Estimates for ideal, clean interfaces

{"formula": "Na3OCl(110)/monoclinic BiVO4(11-1) stack", "xc": "estimated r2SCAN+rVV10", "work of separation W_sep [J/m^2]": 1.2}